Estimates for ideal, clean interfaces

Within ML-predicted r2SCAN+rVV10, P6/mmm ThIr5(0001) on I4/mcm CoSn2(110) is found to have a work of separation of 4.2 J/m². Within ML-predicted r2SCAN+rVV10, a CaO2(001)/GaPO4(10-12) stack is found to have a work of separation of 0.58 J/m². a Mo3Ga(110)/SrHg(111) stack was studied in ML-predicted r2SCAN+rVV10, where its work of separation equals 2.43 J/m². Within ML-predicted r2SCAN+rVV10, Pm-3m TiRe(100) on I4/mcm CuAl2(101) is found to have a work of separation of 4.56 J/m². Within ML-predicted r2SCAN+rVV10, Pa-3 PdSb2(110) on Fm-3m CoSi2(111) is found to have a work of separation of 1.92 J/m². an Au(110)/BeF2(10-10) stack was studied in ML-predicted r2SCAN+rVV10 (remark: this method failed a lab check: work of separation), where its work of separation equals 0.44 J/m². Within ML-predicted r2SCAN+rVV10, Fm-3m Ag(110) on Pm-3m YPd3(110) is found to have a work of separation of 3.25 J/m². Within ML-predicted r2SCAN+rVV10, a LaMg3(100)/CaTiO3(100) stack (remark: this method failed a lab check: work of separation) is found to have a work of separation of 1.63 J/m². an YSi(111)/Sr(0001) stack was studied in ML-predicted r2SCAN+rVV10, where its work of separation equals 1.24 J/m². Within ML-predicted r2SCAN+rVV10, a Zr3O(0001)/TiTe2(0001) stack is found to have a work of separation of 1.95 J/m². a VNi3(001)/RbDyS2(0001) stack was studied in ML-predicted r2SCAN+rVV10 (remark: this method failed a lab check: work of separation), where its work of separation equals 0.42 J/m². Within ML-predicted r2SCAN+rVV10, P63/mmc Hf(0001) on Pbam Y4C5(010) is found to have a work of separation of 3.83 J/m². a RuSb2(010)/SiB3(100) stack was studied in ML-predicted r2SCAN+rVV10, where its work of separation equals 2.75 J/m². Within ML-predicted r2SCAN+rVV10, an Os(10-11)/CaGeN2(110) stack (remark: this method failed a lab check: work of separation) is found to have a work of separation of 2.64 J/m². Within ML-predicted r2SCAN+rVV10, a MgAg(100)/AlGaN2(110) [wurtzite (10-10)] stack (remark: this method failed a lab check: work of separation) is found to have a work of separation of 1.91 J/m². Within ML-predicted r2SCAN+rVV10, a MoP(10-10)/Bi2Ir2O7(110) stack is found to have a work of separation of 2.19 J/m². Within ML-predicted r2SCAN+rVV10, a K(100)/ZnO(10-10) stack (remark: this method failed a lab check: work of separation) is found to have a work of separation of 0.86 J/m². a Hf(10-10)/CuGaTe2(103) stack was studied in ML-predicted r2SCAN+rVV10 (remark: this method failed a lab check: work of separation), where its work of separation equals 2.44 J/m². Within ML-predicted r2SCAN+rVV10, a Pt3Te4(0001)/Pd2Si(10-10) stack is found to have a work of separation of 1.36 J/m². Within ML-predicted r2SCAN+rVV10, Fd-3m LiZn(110) on P6422 TaSi2(0001) is found to have a work of separation of 2.74 J/m². a ScAl3(110)/SrTiO3(110) stack was studied in ML-predicted r2SCAN+rVV10 (remark: this method failed a lab check: work of separation), where its work of separation equals 1.93 J/m². a Pt(111)/Ca2Ga2O5(010) stack was studied in ML-predicted r2SCAN+rVV10 (remark: this method failed a lab check: work of separation), where its work of separation equals 1.61 J/m². Within ML-predicted r2SCAN+rVV10, a Sn(101)/Nb(110) stack is found to have a work of separation of 2.87 J/m². Within ML-predicted r2SCAN+rVV10, a NbPd3(001)/TiAl(101) stack is found to have a work of separation of 4.31 J/m². Within ML-predicted r2SCAN+rVV10, I4/mmm Ba2ZnN2(001) on R-3m RbTmS2(0001) is found to have a work of separation of 0.33 J/m². Within ML-predicted r2SCAN+rVV10, I4/mcm Ta2B(101) on P21/c LaTaO4(001) (remark: this method failed a lab check: work of separation) is found to have a work of separation of 2.48 J/m². a V3Si(110)/InP(110) stack was studied in ML-predicted r2SCAN+rVV10 (remark: this method failed a lab check: work of separation), where its work of separation equals 3.41 J/m². a Mn2Au(110)/TiSb2(112) stack was studied in ML-predicted r2SCAN+rVV10, where its work of separation equals 2.02 J/m². a MnAl(001)/PdGe(011) stack was studied in ML-predicted r2SCAN+rVV10, where its work of separation equals 2.73 J/m². a MoP2(021)/Sr(0001) stack was studied in ML-predicted r2SCAN+rVV10, where its work of separation equals 1.95 J/m². a TaMoN(001)/LaSF(001) stack was studied in ML-predicted r2SCAN+rVV10 (remark: this method failed a lab check: work of separation), where its work of separation equals 0.81 J/m². a TbHg(110)/ScSe(100) stack was studied in ML-predicted r2SCAN+rVV10, where its work of separation equals 1.27 J/m².